According to ML-r2SCAN, orthorhombic Rh₆Nb₅Cu in Immm has a longitudinal wave speed c_L of 5.70 km/s. At the ML-r2SCAN level, tetragonal Ti₆Co₅Cu₄Si₂₀Pt₁₅ in P-4m2 shows a longitudinal wave speed c_L of 5.39 km/s. According to ML-r2SCAN, hexagonal W₃C₂ in P6₃/mcm has a longitudinal wave speed c_L of 6.05 km/s. According to ML-r2SCAN+rVV10, tetragonal Ca₄InSb₂ in I-42d has a longitudinal wave speed c_L of 4.09 km/s. According to ML-r2SCAN+U, monoclinic CuZn(SeO₄)₂ in C2/m has a longitudinal wave speed c_L of 4.80 km/s. At the ML-r2SCAN level, monoclinic Ba₂InAu₄Zn₃ in Cm shows a longitudinal wave speed c_L of 2.83 km/s. According to ML-r2SCAN+rVV10, tetragonal Cs₂CaI₄ in I4/mmm has a longitudinal wave speed c_L of 2.44 km/s. According to ML-r2SCAN, ScZrGa2 in P4/mmm has a longitudinal wave speed c_L of 5.10 km/s.